Formula  Symmetry  Case  Functional  Result
PtAs4(010) surface  Ccce, orthorhombic  -  ML-DFT-r2SCAN  adsorption energy of Cl by r2SCAN -0.24 eV
NiGa2(111) surface  P4/mbm, tetragonal  -  ML-DFT-r2SCAN  adsorption energy of OH by r2SCAN -0.45 eV
Zr2Cr2B2C(31-1) surface  C2/m, monoclinic  -  an ML model of the study of adsorption in HSE06 (starting from r2SCAN's structures)  adsorption energy of NH3 by HSE06 -1.33 eV
Ti2Hg2Ru  I4/mmm  (001) surface  ML-RPBE  adsorption energy of N by RPBE 2.03 eV
Sc10Te19(110) surface  P4_2/n, tetragonal  -  an ML model of the study of adsorption in HSE06 (starting from r2SCAN+rVV10's structures)  adsorption energy of S by HSE06 -0.54 eV
Ti2AgSe3S(001) surface  Cmce, orthorhombic  -  ML-RPBE  adsorption energy of OOH by RPBE 3.92 eV
YHfN2  R-3m  (10-14) surface  an ML model of the study of adsorption in HSE06 (starting from r2SCAN's structures)  adsorption energy of CO by HSE06 -0.87 eV
V7Mo2(112) surface  C2/m, monoclinic  -  ML-RPBE  adsorption energy of C by RPBE 0.73 eV
La2PtZn3Al4(100) surface  P-4m2, tetragonal  -  ML-RPBE  adsorption energy of S by RPBE -2.39 eV
Ta5Mo4Pd(111) surface  P4/mmm, tetragonal  -  ML-RPBE  adsorption energy of H by RPBE -0.77 eV
Sr2Mn6Al3Ga4  C222  (021) surface  ML-RPBE  adsorption energy of N by RPBE -0.80 eV
ordered Ba0.5Ca0.5NdZnSi2(0001) surface  P-6m2, hexagonal  -  an ML model of the study of adsorption in HSE06+D4 (starting from r2SCAN's structures)  adsorption energy of H by HSE06+D4 -0.76 eV
WIn  P4/nmm  (110) surface  ML-DFT-r2SCAN  adsorption energy of CH3 by r2SCAN 0.39 eV
K2ZnSiO4(110) surface  Ia-3d, cubic  -  an ML model of the study of adsorption in HSE06+D4 (starting from r2SCAN's structures)  adsorption energy of OH by HSE06+D4 1.15 eV
ScAuSn  Pnma  (101) surface  ML-RPBE  adsorption energy of N by RPBE -0.80 eV
Sb2Au2In(201) surface  P4/mbm, tetragonal  -  ML-DFT-r2SCAN  adsorption energy of S by r2SCAN -0.32 eV
Fe3Pd(0001) surface  P6_3/mmc, hexagonal  -  ML-RPBE  adsorption energy of N by RPBE -0.59 eV
V5Zn5Si3B3(010) surface  P2_1/m, monoclinic  -  ML-DFT-r2SCAN  adsorption energy of HCOO by r2SCAN -2.05 eV
Ti10FeAs5(101) surface  I422, tetragonal  -  ML-RPBE  adsorption energy of N by RPBE -2.57 eV
Li3PtCu3(110) surface  I4mm, tetragonal  -  ML-DFT-r2SCAN  adsorption energy of COOH by r2SCAN -1.96 eV
TbCd2  P6/mmm  (11-20) surface  ML-RPBE  adsorption energy of CO by RPBE -1.14 eV
Ti5WPd4  P4/mmm  (104) surface  ML-RPBE  adsorption energy of H by RPBE -0.82 eV
RaCoO3(110) surface  Pm-3m, cubic  -  an ML model of the study of adsorption in HSE06+D4 (starting from r2SCAN's structures)  adsorption energy of H by HSE06+D4 -1.93 eV
Pu2NiSO6(010) surface  P2_1/c, monoclinic  -  ML-DFT-r2SCAN  adsorption energy of CH3 by r2SCAN 0.41 eV
Ca4MgIr(100) surface  F-43m, cubic  -  an ML model of the study of adsorption in HSE06 (starting from r2SCAN's structures)  adsorption energy of F by HSE06 -2.93 eV
CeF9Bi2(001) surface  P4/mbm, tetragonal  -  ML-DFT-r2SCAN  adsorption energy of H by r2SCAN 0.23 eV
Sr2IrZn(0001) surface  R3m, rhombohedral  -  ML-DFT-r2SCAN  adsorption energy of O by r2SCAN -1.84 eV
RbCu3Se2(11-1) surface  C2/m, monoclinic  -  an ML model of the study of adsorption in HSE06 (starting from r2SCAN's structures)  adsorption energy of H by HSE06 0.90 eV
Rh5Ag6  Immm  (001) surface  ML-RPBE  adsorption energy of CH3 by RPBE 1.24 eV
Ti5P2Nb3(0001) surface  R-3m, rhombohedral  -  ML-RPBE  adsorption energy of N by RPBE -2.73 eV
SrTb2S4(100) surface  Pm, monoclinic  -  an ML model of the study of adsorption in HSE06 (starting from r2SCAN's structures)  adsorption energy of O by HSE06 1.29 eV
VAsO4(010) surface  Pnna, orthorhombic  -  ML-DFT-r2SCAN  adsorption energy of CO by r2SCAN -0.12 eV